Learned estimates of DFT results for real and hypothetical materials (not first-principles results):

According to ML-r²SCAN, SmMoC2 (R32) has an interband contribution to ε2 at 2 eV of 18.2.

At the ML-r²SCAN level, Sr6MgIn (I4/mmm) shows a lowest plasmon energy of 8.0 eV.

According to ML-r2SCAN+rVV10 and r2SCAN, Sc2Te3 (Imm2) has an average LO phonon energy of 29.0 meV.

At the ML-r2SCAN with spin–orbit coupling level, KTlHgF4 (P21/m) shows a CB spin-splitting coefficient α of 0.0000 eV Å.